# Neural-network predictions for real and hypothetical materials (not calculations)

With ML-r2SCAN+rVV10, we obtain for triclinic CrAsSe4 in P-1, no. 2 an average electron effective mass of 1.03 mₑ. Calculations on monoclinic K2ThBr8 in C2/m, no. 12 with ML-r2SCAN+rVV10 yield an average electron effective mass of 7.0 mₑ. Calculations on tetragonal Hf4Ni3V16 in P4/mmm, no. 123 with ML-r²SCAN yield a formation enthalpy of -0.07 eV per atom. With ML-r²SCAN, we obtain for a rhombohedral RhTi3Se6(11-20) slab in R-3, no. 148 a work function Φ of 5.17 eV. Calculations on monoclinic BON in Pm, no. 6 with ML-r2SCAN+rVV10 yield a B_0 of 79 GPa. Calculations on Bi2ScRhO6 in P21/c with ML-r²SCAN yield an average electron effective mass of 0.72 mₑ. Calculations on the Ca5Si3/Ge(111) metal-semiconductor junction with ML-r2SCAN with HSE06 band edges (remark: this method failed a lab check) yield a Schottky barrier Φ_n of 0.60 eV. Calculations on the (2-1-11) surface of Ti6ReO2 in P-31m with ML-r²SCAN yield a work function Φ of 3.90 eV. Calculations on orthorhombic La4Mg2AlZn2Fe6 in Immm, no. 71 with ML-r²SCAN yield a formation enthalpy of 0.02 eV per atom. With ML-r²SCAN, we obtain for a-PSe4 (remark: a learned potential made the glass) a static dielectric constant ε_0 of 9.7. With ML-HSE, we obtain for monoclinic Na6Hf2O7 in C2/c, no. 15 a predicted E_g of 4.67 eV. Calculations on a hexagonal Pt2Si3(0001)/cubic ZrO2(110) Schottky contact, fit 2 with ML-r2SCAN+rVV10 with HSE06 band edges (remark: this method failed a lab check) yield a Schottky barrier Φ_n of 0.91 eV. With ML-r2SCAN+rVV10, we obtain for an orthorhombic Ti3N2(103) slab in Immm, no. 71 a work function Φ of 3.26 eV. With ML-r2SCAN+rVV10, we obtain for rhombohedral W2Se3S in R3m, no. 160 (temperature: 300) a directionally averaged lattice thermal conductivity κ_l at 300 K for a monoisotopic composition (Peierls–Boltzmann equation, r2SCAN) of 60 W/(m·K). Calculations on a tetragonal BaTiO3(210)/zinc-blende ZnTe(100) stack with ML-r2SCAN+rVV10 with HSE06 band edges yield a band offset VBM(BaTiO3) − VBM(ZnTe) of -2.58 eV. With ML-r²SCAN, we obtain for cubic Ta3MgCr2C in Fd-3m, no. 227 a G-modulus of 112 GPa.